| Crystal | Symmetry | Functional | Unscreened plasma energy of free electrons [eV] |
|---|---|---|---|
| orthorhombic SrCeRh2Ag4 | Amm2, orthorhombic | ML-r2SCAN meta-GGA | 3.01 |